Estimated by a model fitted to DFT

Compound; Method; Remark; Work of separation W_sep [J/m2]
interface between W(110) and WB(110); ML-predicted r2SCAN+rVV10; this method has passed no lab check, and failed one on pairs that react; 4.96
Pnnm CrB4(101) on I-42d ZnSnP2(100); ML-predicted r2SCAN+rVV10; this method failed a lab check: work of separation; 1.6
Fm3̄m LaMg₃(100)/F4̄3m GaAs(110) interface; ML-predicted r2SCAN+rVV10; this method failed a lab check: work of separation; 1.74
Cmcm V₂B₃(111)/Pnma BaBr₂(001) interface; ML-predicted r2SCAN+rVV10; this method failed a lab check: work of separation; 0.69
Ia3̄ AgSbF₆(100)/P3̄1m Li₂ZrF₆(101̄0) interface; ML-predicted r2SCAN+rVV10; -; 0.45
R-3m NaHF2(11-20) on P63/mmc WSe2(0001); ML-predicted r2SCAN+rVV10; -; 0.26
Pnma LaFeO₃(100)/Pnma NaMgF₃(001) interface; ML-predicted r2SCAN+rVV10; -; 1.94
Pm3̄m HoMg(100)/Fm3̄m NiO(100) interface; ML-predicted r2SCAN+rVV10; this method failed a lab check: work of separation; 2.04